# A fitted model's guesses for materials that may not exist (not first-principles results)

Calculations on intermetallic Sc5RhGa4 (P4/mmm) with ML-r²SCAN yield a TD of 321 K.

Calculations on tantalum cobalt nitride (Ta3CoN) (Cmcm) with ML-r²SCAN yield a TD of 394 K.

With ML-r²SCAN, we obtain for intermetallic TiZr5 (P-3m1) a TD of 314 K.

Calculations on Ca3Mg3SiGe2 (P4/nmm) with ML-r²SCAN yield a TD of 450 K.

With ML-r²SCAN+rVV10, we obtain for copper tin telluride (Cu2SnTe3) (Imm2) a TD of 211 K.

Calculations on intermetallic TiNi5Zn4 (P4/mmm) with ML-r²SCAN yield a TD of 399 K.

With ML-r²SCAN, we obtain for cesium titanium oxide (Cs2Ti4O9) (C2/m) a TD of 342 K.

With ML-r²SCAN, we obtain for SrIr6SiAs3 (P-6m2) a TD of 311 K.

Calculations on BaAuIn4 (Cmcm) with ML-r²SCAN yield a TD of 192 K.

With ML-r²SCAN, we obtain for Ti4GeB2Sb (P-6m2) a TD of 524 K.

With ML-r²SCAN, we obtain for Al6CuPt2Au (R3) a TD of 372 K.

With ML-r²SCAN, we obtain for strontium yttrium oxide (SrY2O4) (Pnma) a TD of 484 K.

With ML-r²SCAN, we obtain for intermetallic Sc2USn6 (Cmmm) a TD of 255 K.

Calculations on Ca3PbS4 (Pmmm) with ML-r²SCAN yield a TD of 354 K.

Calculations on CaMg2SbN (P4/mmm) with ML-r²SCAN yield a TD of 486 K.

Calculations on YMoSn (P63/mmc) with ML-r²SCAN yield a TD of 294 K.